Surrogate-model predictions

gold (100) [Fm-3m] on a magnesium orthogermanate (111) [Fd-3m] substrate
functional: ML-r²SCAN+rVV10
remark: this method failed a lab check: work of separation
work of separation: 1.44 J/m²

Ba2ZrS4 (001) [I4/mmm] on a CsCuO (100) [Cmcm] substrate
functional: ML-r²SCAN+rVV10
work of separation: 0.57 J/m²

strontium nitride bromide (0001) [R-3m] on a zinc selenide (110) [F-43m] substrate
functional: ML-r²SCAN+rVV10
work of separation: 0.38 J/m²

Pd(001) on O-ended PdCoO2(0001) (delafossite structure)
functional: ML-r²SCAN+rVV10
remark: this method has passed no lab check, and failed one on pairs that react
work of separation: 2.54 J/m²

LaRh2 (110) [Fd-3m] on a PtCoO2 (0001) [R-3m] substrate
functional: ML-r²SCAN+rVV10
work of separation: 4.83 J/m²

YbIn (100) [Pm-3m] on a ScNi2 (100) [Fd-3m] substrate
functional: ML-r²SCAN+rVV10
work of separation: 2.76 J/m²

Ni3Sn4 (100) [C2/m] on a titanium carbide (100) [Fm-3m] substrate
functional: ML-r²SCAN+rVV10
work of separation: 2.3 J/m²

zinc telluride (110) [F-43m] on a cuprous chromite (1-102) [R-3m] substrate
functional: ML-r²SCAN+rVV10
work of separation: 0.76 J/m²

calcium (111) in contact with rock salt-structured niobium carbide (001)
functional: ML-r²SCAN+rVV10
remark: this method has passed no lab check, and failed one on pairs that react
work of separation: 1.88 J/m²

Pt2Si3 (0001) [P6_3/mmc] on a vanadium (110) [Im-3m] substrate
functional: ML-r²SCAN+rVV10
work of separation: 4.2 J/m²

R-3c InBO3(10-11) on I-42d CuBS2(101)
functional: ML-r²SCAN+rVV10
work of separation: 1.24 J/m²

tin (100) in contact with delafossite-structured PdCoO2 (01−11)
functional: ML-r²SCAN+rVV10
remark: this method has passed no lab check, and failed one on pairs that react
work of separation: 1.99 J/m²

sodium (100) [Im-3m] on a BaCu2O2 (001) [I4_1/amd] substrate
functional: ML-r²SCAN+rVV10
remark: this method failed a lab check: work of separation
work of separation: 1.02 J/m²

I4/mcm CoSn2(110) on Fm-3m BaS(100)
functional: ML-r²SCAN+rVV10
remark: this method failed a lab check: work of separation
work of separation: 0.74 J/m²

aluminum (001) in contact with scheelite-structured YLF (112)
functional: ML-r²SCAN+rVV10
remark: this method failed a lab check: a work of adhesion's change between two substrates
work of separation: 0.34 J/m²

Ni3Sn4 (001) [C2/m] on a nickel diantimonide (110) [Pnnm] substrate
functional: ML-r²SCAN+rVV10
work of separation: 1.8 J/m²

barium sulfide (100) [Fm-3m] on a Na3OCl (110) [Pm-3m] substrate
functional: ML-r²SCAN+rVV10
work of separation: 0.45 J/m²

Pm-3m LaZn(111) on Pm-3m NdB6(111)
functional: ML-r²SCAN+rVV10
work of separation: 1.96 J/m²

tungsten mononitride (10-10) [P-6m2] on a magnesium antimonide (10-11) [P-3m1] substrate
functional: ML-r²SCAN+rVV10
remark: this method failed a lab check: work of separation
work of separation: 0.72 J/m²

lanthanum chromite (001) [Pnma] on a strontium metatantalate (100) [Pnma] substrate
functional: ML-r²SCAN+rVV10
work of separation: 2.66 J/m²

NbGa3 (001) [I4/mmm] on a lithium fluoride (100) [Fm-3m] substrate
functional: ML-r²SCAN+rVV10
remark: this method failed a lab check: work of separation
work of separation: 0.75 J/m²

lanthanum (001) in contact with N-terminated ε-Fe2N-structured ditantalum nitride (−12−11)
functional: ML-r²SCAN+rVV10
remark: this method has passed no lab check, and failed one on pairs that react
work of separation: 2.64 J/m²

vanadium nitride (100) [Fm-3m] on a discandium carbide (10-10) [P-3m1] substrate
functional: ML-r²SCAN+rVV10
work of separation: 2.12 J/m²

Pm-3m TmAu(111) on F-43m ZnTe(110)
functional: ML-r²SCAN+rVV10
remark: this method failed a lab check: work of separation
work of separation: 1.53 J/m²